compound & symmetry & system & method & remark & result \\
\hline
K4ScNp3S8 & R-3m & H on S's site, in the growth that favours it most & ML-r2SCAN+rVV10 with HSE06 band edges & further charges may be stable & defect formation energy at mid-gap 1.3 eV \\
Hf3Si2 on InAlAs2(110) & - & - & ML-r²SCAN & - & interfacial energy per unit area (γ_int) 0.8 J m-2 \\
Ba6Rh6Y & P6/mmm & - & ML-r²SCAN & - & mean linear CTE at room temperature 14 10⁻⁶/K \\
glassy In24.3Sn10.1Te3O62.6 & - & - & ML-r2SCAN+rVV10 & a learned potential made the glass & elastic modulus 107 GPa \\
ZnSe/Al0.625Ga0.375As heterostructure (substrate: GaAs(001)) & - & - & ML-HSE06 with spin–orbit coupling & this method failed a lab check & conduction band offset of Al0.625Ga0.375As with respect to ZnSe 0.3 eV \\
ScCuS2 & R-3m & - & ML-r2SCAN+rVV10 & - & formation energy -1.4 eV per atom \\
YSi2(10-11) [P6/mmm]/As2SO6(001) [P21212] Schottky contact & - & - & ML-r2SCAN+rVV10 with HSE06 band edges & this method failed a lab check & n-SBH 1.8 eV \\
Ba(110) on Mo2N(101) (anti-anatase structure) & - & - & ML-r2SCAN+rVV10 & this method failed a lab check & work of interfacial separation per unit area 2.0 J m-2 \\
AlInP2(112) [P-4m2] [zincblende (110)]/Sc2O3(110) [Ia-3] interface & - & - & ML-r2SCAN+rVV10 & this method failed a lab check & interface separation energy 1.0 J m-2 \\
La3Zn3Ge2SbO14 & P321 & - & ML-r²SCAN & - & optical permittivity ε_opt 3.8 \\
two-layer YI3 & - & - & ML-r2SCAN+rVV10 & this method failed a lab check & separation work 0.17 J m-2 \\
In2La4O9 & Cccm & Mg substituting for La & ML-r2SCAN with HSE06 band edges & further charges may be stable & E(0/-) - E_VBM 1.0 eV \\
Ga2Ag2OS3 & P21 & - & ML-r²SCAN & - & bulk modulus K 67 GPa \\
LiInSb4 & F222 & temperature: 300 & ML-r2SCAN+rVV10 & - & isotopically pure average lattice thermal conductivity at room temperature (r2SCAN, BTE) 2.3 W m-1 K-1 \\
Ti4Zn3SrO12 (211) surface & P23 & from the bulk band edges & ML-r²SCAN & - & valence band maximum below the vacuum level 7.0 eV \\
MgPd8 & I4/mmm & (101) surface & ML-r²SCAN & - & surface energy per unit area 1.7 J m-2 \\
amorphous AlBN2 on Si & - & - & ML-r2SCAN with hybrid band edges & a learned potential made the glass; this method failed a lab check & conduction band discontinuity (AlBN2 minus Si) 1.5 eV \\
a-SiO2/a-HfO2 interface with Ta–Zr oxide interlayer (cation ratio 75:25) & - & - & ML-r²SCAN & a learned potential made the glass; this method failed a lab check; the HfO2 is largely crystalline & gate threshold voltage shift -0.16 V \\
GaAs0.0625Sb0.9375/Al0.0625Ga0.9375Sb heterostructure (substrate: InP(001)) & - & - & ML-HSE06 with spin–orbit coupling & this method failed a lab check & valence band offset of GaAs0.0625Sb0.9375 with respect to Al0.0625Ga0.9375Sb 0.0 eV \\
silver titanate (010) surface & P212121 & from the bulk band edges & ML-r²SCAN & - & valence band maximum below the vacuum level 5.8 eV \\
YZrAl2 & Fm-3m & - & ML-r²SCAN & - & formation energy -0.4 eV per atom \\
BiZrMg6 (001) surface & Amm2 & - & ML-r²SCAN & - & surface energy per unit area 0.6 J m-2 \\
a-Al2O3/Ta3Lu interface, with 7 O/nm² at the interface & - & - & ML-r²SCAN & a learned potential made the glass; this method failed a lab check & effective work function of the metal on the dielectric 3.4 eV \\
NiZn/Si(110) & - & - & ML-r2SCAN with HSE06 band edges & this method failed a lab check & n-SBH 0.5 eV \\